Estimates from a network trained on simulations for possibly hypothetical materials (not calculations):

We ran ML-DFT-r2SCAN on HfCoCuIn (F4̄3m, cubic) and found that its formation enthalpy is -0.20 eV atom⁻¹.
We ran ML-r²SCAN+rVV10 on Fd3̄m MgAl₂O₄(100) grown on F4̄3m SiGe(110), fit 2 (remark: this method failed a lab check) and found that its work of separation W_sep is 2.07 J/m².
We ran ML-r²SCAN+rVV10 on amorphous Zr78Mo22 oxide (remark: a learned potential made the glass) and found that its volumetric mass density is 5.51 g cm⁻³.
When Cs₃AlSb₂ (Ibam, orthorhombic) is calculated with ML-DFT-r2SCAN, the formation enthalpy is -0.60 eV atom⁻¹.
We ran ML-DFT-HSE06 on the (110) surface of CsLi3Te2 (C2/m) (from the bulk band edges) and found that its ionization potential (IP) is 4.47 eV.
We ran ML-DFT-r2SCAN on InSn₂Cl₅ (I4/mcm, tetragonal) and found that its electronic dielectric permittivity εel (r2SCAN meta-GGA) is 4.92.
When the (001) face of Nb₄MoO₁₃ (Pm, monoclinic) (from the bulk band edges) is calculated with ML-DFT-r2SCAN, the ionization potential (IP) is 8.34 eV.
When amorphous TaInSi alloy (atomic ratio Ta:In:Si = 46:33:21) is calculated with ML-r²SCAN with HSE06's shift (remark: a learned potential made the glass; this method failed a lab check), the estimated Tauc bandgap Eg is 2.21 eV.
When 2L-NiBiSe is calculated with ML-r²SCAN+rVV10 (remark: this method failed a lab check), the ideal work of separation is 0.484 J/m².
We ran ML-r²SCAN+rVV10 with HSE06 band edges on P6₃/mmc Ti₃Al(101̄0)/R3̄c AlF₃(112̄0) (remark: this method failed a lab check) and found that its Ec − EF at the interface is 2.85 eV.
We ran ML-r²SCAN+rVV10 with HSE06 band edges on monolayer h-BN on IrTe2 (remark: this method failed a lab check) and found that its Ec − EF at the interface is 3.79 eV.
We ran ML-r²SCAN+rVV10 on KBiTe₂ (I4/mcm, tetragonal) and found that its κL (avg., isotopically pure, 300 K, r2SCAN-BTE) is 1.01 W/mK.